Machine-learning estimates for materials that may not exist (not calculations)

1. Ti2Na9Si (P4/mmm, tetragonal), Na–Si exchange defect, charge: 0: ML-r²SCAN total energy change on exchanging the positions of two nearby atoms 0.75 eV
2. Sr4CuPS3 (P63/mmc, hexagonal), (11-20) surface plane: ML-r²SCAN surface formation energy 0.81 J m⁻²